Estimates from a network trained on simulations for materials that may not exist (not first-principles results)

With ML-HSE06 hybrid DFT, we obtain for CuGaMoO5 in Pbca a predicted band gap of 2.22 eV.
With ML-r2SCAN meta-GGA, we obtain for AsInSe in R-3m, rhombohedral an ion-clamped dielectric constant (r²SCAN) of 9.2.
With ML-r2SCAN meta-GGA, we obtain for La5Rh in I4/mcm, tetragonal an electron-phonon resistivity at 300 K of 169 μΩ cm.
Calculations on O3Rh4Si8(01-12) in R-3m, rhombohedral with ML-RPBE yield a N adsorption energy (RPBE) of -0.18 eV.
Calculations on In3Rh10Ti7(100) in C2/m, monoclinic with ML-RPBE yield a *CO adsorption energy ΔE from RPBE of -1.23 eV.
With ML-r2SCAN+rVV10, we obtain for BiCs2LaS4 in P2/m, monoclinic a ΔE_f of -1.57 eV/atom.
Calculations on Dy2O4Sr in Fd-3m, cubic with ML-r2SCAN meta-GGA yield an ion-clamped dielectric constant (r²SCAN) of 3.56.
With ML-r2SCAN meta-GGA, we obtain for a neutral Y vacancy defect (VY) in Bi2PdY3 in Pnma, orthorhombic (Y-rich growth conditions) a formation enthalpy of 1.77 eV.
With ML-r2SCAN+U, we obtain for Fe2Hf3MnO15 in P3, trigonal a shear elastic modulus of 43.4 GPa.
With ML-r2SCAN+rVV10, we obtain for BiS3Sb(001) in Pnma, orthorhombic (from the bulk band edges) an ionization potential (IP) of 5.91 eV.
Calculations on BaHf5 in Cmcm, orthorhombic with ML-r2SCAN meta-GGA yield an electron-phonon resistivity at 300 K of 93 μΩ cm.
With ML-r2SCAN+U, we obtain for MoO6TaTi in P-31c, trigonal a bulk elastic modulus of 207 GPa.
Calculations on TaS2 (0001)/CuAlTe2 (103) with ML-r2SCAN+rVV10 with HSE06 band edges (remark: this method failed a lab check) yield an n-type barrier height of 1.60 eV.
With ML-r2SCAN with HSE06 band edges, we obtain for Al at the Mg position (AlMg) in Mg2N2Sr in P-3m1, trigonal (remark: further charges may be stable) a (+/0) donor level above the valence band of 2.93 eV.
Calculations on SnC5ONH4SbCl in P-1, triclinic with ML-r2SCAN+rVV10 yield a CBM effective mass of 2.23 m₀.
With ML-r2SCAN meta-GGA, we obtain for HfZnNiO4 in R3c (remark: without LO-TO splitting) a maximum zone-center phonon frequency (no LO-TO splitting) of 706 cm-1.